The ML-estimated work function of Ho2Se3 is close to 3.99 eV.